Surrogate-model predictions

| Compound | Theory | Remark | Ideal work of separation [J/m^2] |
|---|---|---|---|
| Fm-3m Pb(100) on I4/mcm Nb5Ge3(110) | surrogate r2SCAN+rVV10 | - | 2.09 |
| Ta2AlC(0001) grown on RbDyO2(10-11) | surrogate r2SCAN+rVV10 | this method failed a lab check: work of separation | 0.7 |
| R3m BaTiO3(11-20) on P42/mnm GeO2(110) | surrogate r2SCAN+rVV10 | - | 0.9 |
| RbHoO2(10-14) grown on KCl(110) | surrogate r2SCAN+rVV10 | - | 0.41 |
| Cd(0001) on SrVO3(110) (cubic perovskite structure) | surrogate r2SCAN+rVV10 | this method has passed no lab check, and failed one on pairs that react | 0.58 |
| SnSe2(0001) grown on Li2O(111) | surrogate r2SCAN+rVV10 | - | 0.32 |
| BaZnO2(01-12) grown on ZnAl2Te4(100) | surrogate r2SCAN+rVV10 | - | 0.51 |
| CaMoO4(001) grown on RbGeI3(100) | surrogate r2SCAN+rVV10 | - | 0.27 |
| LuMg(100) grown on c-BN(110) | surrogate r2SCAN+rVV10 | this method failed a lab check: work of separation | 2.36 |
| NiGe(101) grown on NaHoS2(0001) | surrogate r2SCAN+rVV10 | this method failed a lab check: work of separation | 0.48 |
| tetragonal MoO2(100) grown on LaMg(100) | surrogate r2SCAN+rVV10 | - | 2.95 |
| Ru7B3(10-10) grown on LaSn3(100) | surrogate r2SCAN+rVV10 | - | 3.1 |